However they are worded, all statements below give machine-learned estimates of the named method's results, not calculations or measurements. Some random noise has been added.

For the Al_Si substitutional defect at the interface between amorphous ScTaO4 and SiGe(001) (remark: an idealized interface; a learned potential made the glass), ML-predicted r2SCAN gives the interfacial segregation energy (energy at the preferred interface site, taking the semiconductor interior as zero) as -0.6 eV.
For the total binding energy (fully separated minus clustered, neutral charge states throughout) of the Be3SnV cluster in Ge (Fd-3m), ML-predicted HSE06 yields about 3.2 eV.
If you need the neutral-pair binding energy for substitutional As on the Mo site in the first coordination shell of Ta on the Mo sublattice in monolayer MoS2, ML-predicted HSE06 gives about 0.73 eV.
For a system consisting of TaN-ended ε-Fe2N-type Ta2N(10-11) coated with Au(001), with C at a coverage of 0.59 ML at the boundary (remark: this method has passed no lab check, and failed one on pairs that react), the ML-predicted r2SCAN+rVV10 relaxed work of adhesion is 1.91 J/m2.
In this work, the binding energy (cost of moving the two defects far apart, all species neutral) for SiGe (F-43m) containing a single Ag interstitial and the O_Si substitutional defect as nearest neighbours at the ML-predicted HSE06 level is 1.9 eV.
Method: ML-predicted HSE06; property: binding energy of the added interstitial; structure: a single W interstitial held at the Zn3V complex in Ge (Fd-3m) (remark: all defects neutral); value: 2.3 eV.
[ML-predicted r2SCAN] The segregation energy (final minus initial energy as the dopant leaves the semiconductor interior for the best interface site) for interstitial Al at the plane of contact between RhO2 and Si(110) (remark: an idealized interface) is about -6.19 eV.
For the pair binding energy (neutral charge states, negative if unbound) of a defect pair in MgO (Fm-3m) with O at an interstitial site next to Se at a site normally held by O, ML-predicted HSE06 yields -0.5 eV.
The ML-predicted r2SCAN+rVV10 result for the impurity-modified work of separation of W(110) on ZrO2(101) (tetragonal zirconia structure) with a sheet density of 1.2e15 Cl atoms per cm² trapped beneath the film (remark: this method failed a lab check: a work of adhesion's change between two substrates) is 0.48 J/m².
With the ML-predicted HSE06 functional, the pair binding energy (energy of the isolated neutral defects minus that of the neutral pair) for a single Bi atom replacing O as a nearest neighbour of a single Ru interstitial in LaAlO3 (R-3c) works out to 3.2 eV.
What does ML-predicted r2SCAN+rVV10 give for the relaxed work of separation of Cu(111) on rhombohedral MoB2-type MoB2(10-14) with 10.0 atoms of N per square nanometre where the two meet (remark: this method has passed no lab check, and failed one on pairs that react)? 2.57 J/m².
The ML-predicted r2SCAN prediction for the best-site segregation energy (interface minus semiconductor interior) of a substitutional As atom in the interfacial region of TiCu2Al/Si(110) (remark: an idealized interface) is about -0.9 eV.
Turning to Se on a host lattice site at the interface of SiGe(110) with an overlayer of TaSi2 (remark: an idealized interface), the ML-predicted r2SCAN dopant segregation energy (positive if the dopant prefers the semiconductor interior to every interface site) amounts to about -2.0 eV.
In this work, the segregation energy per dopant atom for the As_Si substitutional defect in the interfacial region of NiGa/SiGe(001) (remark: an idealized interface) at the ML-predicted r2SCAN level is -0.4 eV.
When substitutional Cr on the Sr site next to Si at a site normally held by O in tetragonal SrTiO3 is treated with ML-predicted HSE06, the binding energy (cost of moving the two defects far apart, all species neutral) is 4.9 eV.
